Output of a DFT surrogate for known or invented materials (not calculations).

Task: estimate the ML-r2SCAN result for triclinic Ir6Cu4Ca3O24 (space group P-1).
Answer: mean sound speed 3.14 km/s

Task: estimate the ML-r2SCAN result for cubic SnAgLi2 (space group F-43m).
Answer: mean sound speed 2.35 km/s